Estimates, from a fitted model

ML-estimated atomic volume [Å³/atom]:
Fe₂Ni₁₈Cr₉Ge₈ | 12.0
CsAsSe3 (P21/c) | 33
B2Rh3 (P4/mbm) | 10.9
La₂₁Sb₇Te₈C₁₂ | 27
Bi₁.₉In₀.₁Te₃ | 34
K₂Sb₂As | 36
Tb₂Si₆Sn₄Au (R-3m, #166) | 22
B₄Ca₅Mn₁₅ | 15.3
Sn₄Bi₃ (I-43d, #220) | 30
Na₂TeF₆ | 14.6
Rb8Si4AlCl2O2 | 32
YbOFe4 | 12.9
GeICl | 30
LiGa₂Se₆ (Immm, #71) | 24
Co₃As₄ | 14.6
Ba₂Ni₂S₃O₁₃ | 12.7